# Neural-network predictions for known or invented materials (not calculations)

When an O substitutional on Sb (O_Sb) in Ag1 S2 Sb1 (space group No. 15) (Δμ at the growth limit of lowest defect ΔH_f) is calculated with ML-r²SCAN with HSE06 band edges (remark: further charges may be stable), the formation energy at the VBM for charge state -1 is 2.5 eV.